Q: What does ML-r²SCAN+rVV10 shifted to the HSE06 gap give for monoclinic C4H8BrLiOSe (P21/c)?
A: The long-wavelength limit of the optical refractive index n∞ is 1.71.

Task: estimate the ML-r²SCAN+rVV10 shifted to the HSE06 gap result for monoclinic C5Na4N4O (P21/c).
Answer: long-wavelength limit of the optical refractive index n∞ 1.66

Q: What does ML-r²SCAN+rVV10 shifted to the HSE06 gap give for monoclinic C10H12Br2N2Si (C2/c)?
A: The long-wavelength limit of the optical refractive index n∞ is 1.76.

Q: What does ML-r²SCAN+rVV10 shifted to the HSE06 gap give for cubic CsPPo2 (P-43n)?
A: The long-wavelength limit of the optical refractive index n∞ is 3.14.

Q: What does ML-r²SCAN shifted to the HSE06 gap give for Fr15Cu7BH25 (P21/c)?
A: The long-wavelength limit of the optical refractive index n∞ is 1.93.

Task: estimate the ML-r²SCAN+rVV10 shifted to the HSE06 gap result for monoclinic H17C20SIO6 (P21).
Answer: long-wavelength limit of the optical refractive index n∞ 1.80

Task: estimate the ML-r²SCAN+rVV10 shifted to the HSE06 gap result for rhombohedral Sr2ThSi2O8 (R-3m).
Answer: long-wavelength limit of the optical refractive index n∞ 1.79

Q: What does ML-r²SCAN+rVV10 shifted to the HSE06 gap give for trigonal CsSrCrCl6 (P312)?
A: The long-wavelength limit of the optical refractive index n∞ is 1.64.

Task: estimate the ML-r²SCAN shifted to the HSE06 gap result for triclinic CaGeMoO6 (P-1).
Answer: long-wavelength limit of the optical refractive index n∞ 2.08

Q: What does ML-r²SCAN+U+rVV10 shifted to the HSE06 gap give for trigonal Fr4Ti3H2Br10Cl3 (P-3)?
A: The long-wavelength limit of the optical refractive index n∞ is 1.91.

Q: What does ML-r²SCAN+U shifted to the HSE06 gap give for monoclinic K3Ba2UO6 (C2/m)?
A: The long-wavelength limit of the optical refractive index n∞ is 1.81.

Task: estimate the ML-r²SCAN shifted to the HSE06 gap result for rhombohedral GaRhF6 (R-3).
Answer: long-wavelength limit of the optical refractive index n∞ 1.66